Surrogate-model predictions

| crystal | space group | case | theory | remark | result |
|---|---|---|---|---|---|
| zinc-blende GaAs | - | substitutional O on the As sublattice paired with Re substituting for Ga | estimated HSE06 | shallow levels aren't counted | ε(+1/0) − E_V 0.91 eV |
| wurtzite AlN | - | C atom occupying a N site paired with Fe in place of one Al atom | surrogate HSE06 | - | binding energy (positive if they attract) (C_N(+1) + Fe_Al(0) → C_N–Fe_Al(+1)) 0.87 eV |
| β-Si3N4 | - | C_Si-Ga_N pair | ML-HSE06 | - | charge-conserving binding energy for C_Si(0) + Ga_N(-1) → C_Si–Ga_N(-1) 3.06 eV |
| quartz (SiO2) | P3221 | Ca on Si's site next to Ge on Si's site | ML-predicted HSE06 | - | complex binding energy with E_F at the conduction band's bottom -0.54 eV |
| diamond-cubic Ge | Fd-3m | Al_Ge substitutional defect as a nearest neighbour of the Mo-on-Ge substitution | surrogate HSE06 | - | fixed-charge binding energy for Al_Ge(-1) + Mo_Ge(+1) → Al_Ge–Mo_Ge(0) 0.49 eV |
| wurtzite ZnO | - | Cl_O-F_i pair | ML-predicted HSE06 | shallow levels aren't counted | E_C − ε(+1/0) 2.46 eV |
| monoclinic ZrO2 | - | single F atom replacing O and one Cd atom in place of a host Zr atom on neighbouring sites | ML-HSE06 | - | binding energy with pair and constituents neutral 4.57 eV |
| monoclinic HfO2 | P21/c | Se substituting for O and a vacant O site side by side | ML-HSE06 | - | binding energy at E_F = the conduction band's bottom 0.92 eV |
| bixbyite Sc2O3 | - | Cd substituting for Sc next to substitutional Ti on the Sc sublattice | surrogate HSE06 | - | binding energy (positive if they attract) (between neutral defects) 3.4 eV |
| 2H-WS2 | - | Al on W's site next to Re on W's site | ML-HSE06 | - | pair binding energy (Al_W(-2) + Re_W(+1) → Al_W–Re_W(-1)) 0.97 eV |
| 4H-SiC | - | substitutional P on the Si site directly beside a vacant C site | estimated HSE06 | - | reaction energy gain for P_Si(+1) + v_C(0) → P_Si–v_C(+1) 1.15 eV |
| ZB InP | - | F_i-O_i complex | ML-predicted HSE06 | - | neutral complex dissociation energy 0.44 eV |
| hexagonal La2O3 | - | nearest-neighbor pair of Si substituting for La and Cl substituting for O | surrogate HSE06 | - | binding energy (positive if they attract) (between neutral defects) 1.43 eV |
| wurtzite GaN | P63mc | Co at an interstitial site immediately neighbouring the Sn-on-Ga substitution | ML-HSE06 | shallow levels aren't counted | E(+2/+1) − E_VBM 2.99 eV |
| BN | F-43m | nearest-neighbour pair of the Hf-on-B substitution and an empty N lattice site | estimated HSE06 | - | reaction energy gain for Hf_B(-1) + v_N(-1) → Hf_B–v_N(-2) 5.96 eV |
| tetragonal SrTiO3 | - | nearest-neighbor pair of a V_Ti vacancy and chlorine at an oxygen site | ML-predicted HSE06 | - | binding energy evaluated at the conduction band's bottom -3.29 eV |